Rough figures, taken from calculations and perturbed at random

monoclinic ZrO2, silicon on the zirconium site by approximate HSE06 => energy of the 0/-1 transition below the conduction band bottom 0.07 eV
HfSiO4 [I41/amd], N on the O site by approximate HSE06 => energy of the +1/0 transition below the conduction band bottom 5.81 eV
diamond, C interstitial beside substitutional B on the C sublattice by approximate HSE06 => charge transition level (+1/0) below the conduction band minimum 4.05 eV
Si2N2O [Cmc21], single C atom replacing N as a nearest neighbour of C substituting for N by approximate HSE06 => 0/-1 thermodynamic level below the CBM 4.28 eV
monoclinic HfO2 [P21/c], Y on the Hf sublattice immediately neighbouring N on the O sublattice by approximate HSE06 (remark: the host may rearrange around N_O–Y_Hf(+1)) => CBM-referenced depth of ε(+1/-2) 3.92 eV
rutile GeO2, Ga_Ge substitution beside As on the Ge site by approximate HSE06 (remark: at or just beyond a band edge in HSE06) => CBM-referenced depth of ε(0/-2) 0.13 eV
cubic Y2O3 [Ia-3], Ge occupying one Y site adjacent to the N-on-O substitution by approximate HSE06 => depth of the +4/+3 level below the CBM 4.12 eV
wurtzite GaN [P63mc], nearest-neighbour configuration of the V_Ga defect and the Cd_Ga substitutional defect by approximate HSE06 (remark: Cd_Ga–v_Ga(-4) may not be converged; Cd_Ga–v_Ga can rearrange into a lower defect) => -3/-4 level below the conduction band minimum 0.37 eV
zinc-blende SiGe, nearest-neighbour pair of a single P atom replacing Si and P at a site normally held by Si, an ordered alloy by approximate HSE06 (remark: P_Si–P_Si(+2) can rearrange into a lower defect; P_Si–P_Si can rearrange into a lower defect) => +2/+1 level below the conduction band minimum -0.26 eV
bulk hexagonal BN, Al_B-V_N pair by approximate HSE06 (remark: Al_B–v_N(-1) has rearranged away from the named sites) => ε(0/-1) measured down from the conduction band edge 1.44 eV